Q: What does ML-HSE give for a (010) slab of HgCdS2 (Pna2_1) (from the bulk band edges)?
A: The ionization potential is 6.4 eV.

Q: What does ML-HSE06+D3 give for Si3S4O2 (R-3) (remark: without LO-TO splitting)?
A: The highest optical phonon frequency at Γ is 1032 cm⁻¹.

Q: What does ML-PBEsol + spin-orbit coupling give for WSc3 (Fm-3m)?
A: The electrical resistivity at 300 K is 87 μΩ-cm.

Q: What does ML-r²SCAN give for crystalline RuFeC2 on ZrO2 (remark: a learned potential made the glass; this method failed a lab check)?
A: The eWF is 4.3 eV.